## barium lanthanum cobalt oxide (BaLaCo₂O₆) (No. 123)
ML-r²SCAN+U results
max. atomic-sphere spin moment m_s: 2.73 Bohr magnetons

## lutetium molybdenum oxide (Lu₆MoO₁₂) (No. 148), neutral vacant oxygen site (VO), O-rich
ML-DFT (r2SCAN) results
total magnetic moment change ΔM: 1.98 Bohr magnetons

## Ag₂F₃H₃Na₂Rb₂ (No. 6)
ML-r²SCAN+rVV10 results
ω_LO,max at Γ: 1447 cm^-1

## barium platinum gold antimonide (BaPtAuSb₂) (No. 11)
ML-r²SCAN+rVV10 results
interband contribution to ε_2 at 0.5 eV: 57